| crystal | space group | system | method | remark | result |
|---|---|---|---|---|---|
| Ba4CuSe3 | P-6m2 | - | ML-r2SCAN+rVV10 | - | shear modulus of elasticity 17.1 GPa |
| amorphous Si26Se47Te27 | - | - | ML-r2SCAN with HSE06's shift | a learned potential made the glass; this method failed a lab check | predicted Tauc gap 1.46 eV |
| ZrPt2Al7 | I4/mmm | - | ML-r²SCAN | - | shear modulus of elasticity 73 GPa |
| AgBiMoO5 | C2/c | - | ML-r²SCAN | - | hole effective mass m_p* 2.35 m_e |
| melt-quenched amorphous Fe0.53Mo0.23P0.14B0.1 | - | - | ML-r²SCAN | a learned potential made the glass; the modulus is about 15% above a fully relaxed glass's | Young's modulus 163 GPa |
| IrSnGe | C2/m | (001) face | ML-r²SCAN | - | workfunction 4.49 eV |
| I4/mcm V5Si3(110) on Fm-3m NaCl(100), fit 3 | - | - | ML-r2SCAN+rVV10 with HSE06 band edges | this method failed a lab check | φ_Bn 1.49 eV |
| potassium in ruthenium at 900 K | - | - | ML-r²SCAN | - | intergranular segregation free energy -1.68 eV |
| Hf2Ti3GeO12 | Cmm2 | - | ML-r²SCAN | - | hole effective mass m_p* 2.10 m_e |
| NaGaF4 | Pnma | - | ML-HSE06 | - | predicted band gap E_g 7.81 eV |
| YGe(111) contact on Ba2ZnN2(001) | - | - | ML-r2SCAN+rVV10 with HSE06 band edges | this method failed a lab check | φ_Bn 0.38 eV |
| BaSnO3/PbHfxTi1−xO3 (x = 0.25), coherently strained to (001)-oriented PbZrO3 | - | - | an ML model of a dielectric-dependent hybrid + SOC | this method failed a lab check | conduction band step from BaSnO3 to PbHf0.25Ti0.75O3 0.69 eV |
| In0.625Ga0.375As0.875Sb0.125/AlAs0.5625Sb0.4375 on AlAs(001) | - | - | ML-HSE06 + SOC | this method failed a lab check | conduction band step from In0.625Ga0.375As0.875Sb0.125 to AlAs0.5625Sb0.4375 0.55 eV |
| Al4GeO8 | C2/m | neutral missing Al atom, Al-rich | ML-r²SCAN | - | E_f 13.04 eV |
| ScCo6As4 | P-6m2 | (21-31) face | ML-r²SCAN | - | workfunction 4.30 eV |
| Sr3Mg3Zn2Se8 | P1 | interstitial Mg, in the growth that favours it most | ML-r2SCAN+rVV10 with HSE06 band edges | further charges may be stable | formation energy with the Fermi level at midgap 1.17 eV |